Estimates for ideal, clean interfaces

When face-centered cubic Pt (100) grown on hexagonal PdTe (10$\bar{1}$1) is calculated with surrogate r²SCAN+rVV10, the work of separation per unit area is 2.6 J m-2.
We ran surrogate r²SCAN+rVV10 on tetragonal Sr$_{2}$ZnN$_{2}$ (001) grown on cubic CaS (100) and found that its work of separation per unit area is 1.46 J m-2.
We ran surrogate r²SCAN+rVV10 on P4/mmm CuAu(101) on Cmce P(010) (remark: this method failed a lab check: work of separation) and found that its work of separation per unit area is 1.12 J m-2.
When orthorhombic ScGe$_{2}$ (021) grown on orthorhombic LaRh (010) is calculated with surrogate r²SCAN+rVV10, the work of separation per unit area is 2.25 J m-2.
When Pm-3m Ti3AlN(100) on Pm-3m VIr3(100) is calculated with surrogate r²SCAN+rVV10, the work of separation per unit area is 4.97 J m-2.
When L12 ScRh$_{3}$ (110) grown on cubic AuZn (100) is calculated with surrogate r²SCAN+rVV10, the work of separation per unit area is 3.81 J m-2.
When orthorhombic LaYO$_{3}$ (110) grown on monoclinic SrBiO$_{3}$ (011) is calculated with surrogate r²SCAN+rVV10, the work of separation per unit area is 1.94 J m-2.
We ran surrogate r²SCAN+rVV10 on cubic LaS (100) grown on tetragonal Ni$_{3}$P (110) and found that its work of separation per unit area is 1.99 J m-2.
We ran surrogate r²SCAN+rVV10 on cubic PbS (110) grown on rhombohedral RbLuSe$_{2}$ (10$\bar{1}$4) and found that its work of separation per unit area is 0.56 J m-2.
We ran surrogate r²SCAN+rVV10 on I41/amd YSi2(103) on C2/m CuAl(10-1) and found that its work of separation per unit area is 2.15 J m-2.
We ran surrogate r²SCAN+rVV10 on bct In (101) grown on tetragonal BaSe$_{3}$ (100) (remark: this method failed a lab check: work of separation) and found that its work of separation per unit area is 1.18 J m-2.
We ran surrogate r²SCAN+rVV10 on rhombohedral IrF$_{3}$ (10$\bar{1}$4) grown on cubic LaN (100) and found that its work of separation per unit area is 3.05 J m-2.
We ran surrogate r²SCAN+rVV10 on trigonal CaSb$_{2}$O$_{6}$ (10$\bar{1}$1) grown on trigonal SrZn$_{2}$P$_{2}$ (0001) and found that its work of separation per unit area is 0.99 J m-2.
When tetragonal Ta$_{5}$Ge$_{3}$ (110) grown on rhombohedral InSe (0001) is calculated with surrogate r²SCAN+rVV10 (remark: this method failed a lab check: work of separation), the work of separation per unit area is 1.78 J m-2.
When Pnma MoO3(100) on Fm-3m CaSe(100) is calculated with surrogate r²SCAN+rVV10, the work of separation per unit area is 0.42 J m-2.
We ran surrogate r²SCAN+rVV10 on tetragonal HfH$_{2}$ (101) grown on orthorhombic BaI$_{2}$ (100) (remark: this method failed a lab check: work of separation) and found that its work of separation per unit area is 0.35 J m-2.
We ran surrogate r²SCAN+rVV10 on Pnma Ni2Si(100) on P42/mnm TaO2(110) and found that its work of separation per unit area is 1.99 J m-2.
When hexagonal Mg (0001) grown on Cu3Au-type HfIr$_{3}$ (111) is calculated with surrogate r²SCAN+rVV10, the work of separation per unit area is 3.04 J m-2.
We ran surrogate r²SCAN+rVV10 on P4/mmm TaRu(101) on Pm-3m Ba3SnO(111) and found that its work of separation per unit area is 2.26 J m-2.
We ran surrogate r²SCAN+rVV10 on hexagonal Ta$_{3}$AlC$_{2}$ (0001) grown on orthorhombic YGe (001) and found that its work of separation per unit area is 2.97 J m-2.
We ran surrogate r²SCAN+rVV10 on CuAu-type NbIr (100) grown on orthorhombic Ni$_{2}$Si (101) and found that its work of separation per unit area is 4.73 J m-2.
When hexagonal Zr$_{5}$Al$_{3}$C (10$\bar{1}$1) grown on hexagonal SrAgP (10$\bar{1}$0) is calculated with surrogate r²SCAN+rVV10 (remark: this method failed a lab check: work of separation), the work of separation per unit area is 1.9 J m-2.
We ran surrogate r²SCAN+rVV10 on Cmcm BaPd(010) on P63/mmc Ti2InN(0001) and found that its work of separation per unit area is 1.39 J m-2.
We ran surrogate r²SCAN+rVV10 on face-centered cubic Pd (111) grown on cubic MgAu (111) and found that its work of separation per unit area is 2.96 J m-2.